Within ML-r²SCAN+U+rVV10, K2PuBr2Cl4 (C2/m, no. 12) is found to have a mean electron effective mass of 20.2 electron masses.